# A fitted model's guesses for real and hypothetical materials (not calculations)

Calculations on HgZn3S4 in I-42m with ML-r2SCAN yield an α_V/3 at room temperature of 7.2 10⁻⁶/K.

Calculations on Ca3La5Sn3PdRu in #3 with ML-r²SCAN, quasi-harmonic to first order yield an average linear CTE at room temperature (r2SCAN) of 11.4 10⁻⁶/K.

Calculations on Mg6FeGa2 in P-62m with ML-r²SCAN, quasi-harmonic to first order yield an average linear CTE at room temperature (r2SCAN) of 19.3 10⁻⁶/K.

With ML-r²SCAN, quasi-harmonic to first order, we obtain for MnCoAl in #136 an average linear CTE at room temperature (r2SCAN) of 11.4 10⁻⁶/K.

Calculations on Nb3Ga2O in #213 with ML-r²SCAN, quasi-harmonic to first order yield an average linear CTE at room temperature (r2SCAN) of 8.1 10⁻⁶/K.

With ML-r²SCAN, quasi-harmonic to first order, we obtain for FeSi4N4 in P1 an average linear CTE at room temperature (r2SCAN) of 3.4 10⁻⁶/K.

With ML-r²SCAN, quasi-harmonic to first order, we obtain for Rb3SbO3 in #198 an average linear CTE at room temperature (r2SCAN) of 24.8 10⁻⁶/K.

With ML-r2SCAN, we obtain for Mg3Sc3NiAu2 in #189 an α_V/3 at room temperature of 14.3 10⁻⁶/K.

Calculations on PdRh7 in #194 with ML-r2SCAN yield an α_V/3 at room temperature of 9.0 10⁻⁶/K.

Calculations on ScSi6 in Cmcm with ML-r2SCAN yield an α_V/3 at room temperature of 8.5 10⁻⁶/K.

With ML-r²SCAN, quasi-harmonic to first order, we obtain for Sc5Al6 in P-3m1 an average linear CTE at room temperature (r2SCAN) of 12.2 10⁻⁶/K.

Calculations on HfTi4Rh in #3 with ML-r²SCAN, quasi-harmonic to first order yield an average linear CTE at room temperature (r2SCAN) of 7.7 10⁻⁶/K.

With ML-r²SCAN, quasi-harmonic to first order, we obtain for NiRuSi in P-62m an average linear CTE at room temperature (r2SCAN) of 8.8 10⁻⁶/K.

With ML-r2SCAN, we obtain for silver gallium oxide (AgGaO2) in #166 an α_V/3 at room temperature of 8.0 10⁻⁶/K.

Calculations on Th3P4-type La3Te4 with ML-r²SCAN+rVV10 yield an α_V/3 at room temperature of 16.5 10⁻⁶/K.

With ML-r²SCAN, quasi-harmonic to first order, we obtain for Y6CoRh5 in #65 an average linear CTE at room temperature (r2SCAN) of 9.9 10⁻⁶/K.

With ML-r²SCAN, quasi-harmonic to first order, we obtain for Mg6Cu16In7 in #225 an average linear CTE at room temperature (r2SCAN) of 18.2 10⁻⁶/K.

With ML-r2SCAN, we obtain for Er2As in #140 an α_V/3 at room temperature of 11.6 10⁻⁶/K.

With ML-r²SCAN+rVV10, we obtain for MgMnIn4Se8 in R-3m an α_V/3 at room temperature of 10.2 10⁻⁶/K.

Calculations on MoRh3 in #221 with ML-r2SCAN yield an α_V/3 at room temperature of 8.0 10⁻⁶/K.

With ML-r²SCAN, quasi-harmonic to first order, we obtain for copper scandium oxide (CuScO2) in #166 an average linear CTE at room temperature (r2SCAN) of 3.8 10⁻⁶/K.

Calculations on Ti3Rh4As4 in #6 with ML-r²SCAN, quasi-harmonic to first order yield an average linear CTE at room temperature (r2SCAN) of 9.6 10⁻⁶/K.

Calculations on orthorhombic perovskite NdRuO3 with ML-r²SCAN, quasi-harmonic to first order yield an average linear CTE at room temperature (r2SCAN) of 6.5 10⁻⁶/K.

With ML-r²SCAN, quasi-harmonic to first order, we obtain for Y4C3 in #220 an average linear CTE at room temperature (r2SCAN) of 9.9 10⁻⁶/K.

Calculations on Hf4Sn3Si in #71 with ML-r2SCAN yield an α_V/3 at room temperature of 9.4 10⁻⁶/K.

Calculations on SrAg6Ge2O8 in #115 with ML-r2SCAN yield an α_V/3 at room temperature of 10.1 10⁻⁶/K.

With ML-r²SCAN, quasi-harmonic to first order, we obtain for Bi3GaS6 in #36 an average linear CTE at room temperature (r2SCAN) of 15.9 10⁻⁶/K.

Calculations on Lu3Au3Ni4 in #220 with ML-r²SCAN, quasi-harmonic to first order yield an average linear CTE at room temperature (r2SCAN) of 13.8 10⁻⁶/K.

With ML-r²SCAN, quasi-harmonic to first order, we obtain for Cs4CuBi2 in #14 an average linear CTE at room temperature (r2SCAN) of 31.8 10⁻⁶/K.

With ML-r2SCAN, we obtain for Si2SnN4 in #176 an α_V/3 at room temperature of 1.3 10⁻⁶/K.

Calculations on Zr4ZnAg3B6 in #40 with ML-r²SCAN, quasi-harmonic to first order yield an average linear CTE at room temperature (r2SCAN) of 9.5 10⁻⁶/K.

With ML-r²SCAN+rVV10, quasi-harmonic to first order, we obtain for ScAlCO in P-3m1 an average linear CTE at room temperature (r2SCAN) of 6.8 10⁻⁶/K.